A fitted model's guesses for materials that may not exist (not simulated directly).

CoRh3Ga4 [P4/mmm] was studied in ML-r2SCAN, where its interband part of Im ε(ω) at a photon energy of 0.5 eV equals 31.0.

Within ML-r2SCAN, Pt2AgMgSr [Imm2] is found to have an interband part of Im ε(ω) at a photon energy of 0.5 eV of 31.1.

In8NiMg2 [P4/mmm] was studied in ML-r2SCAN, where its interband part of Im ε(ω) at a photon energy of 0.5 eV equals 155.

RhCuSiZn [F-43m] was studied in ML-r2SCAN, where its interband part of Im ε(ω) at a photon energy of 0.5 eV equals 41.8.